Neural-network predictions

With ML-r2SCAN, we obtain for amorphous silicon scandium tantalum oxide (Sc/(Si+Sc+Ta) = 0.28, Ta/(Si+Sc+Ta) = 0.06) (remark: a learned potential made the glass) an energy of formation of -3.1 eV per atom.

Calculations on amorphous As–Te (33 at.% As and 67 at.% Te) with ML-r2SCAN+D3 (remark: a learned potential made the glass) yield an energy of formation of 0.1 eV per atom.

With ML-r2SCAN+D3, we obtain for amorphous As23Te20S57 (remark: a learned potential made the glass) an energy of formation of 0.0 eV per atom.

Calculations on amorphous As19Ge9S39Se33 with ML-r2SCAN+D3 (remark: a learned potential made the glass) yield an energy of formation of -0.1 eV per atom.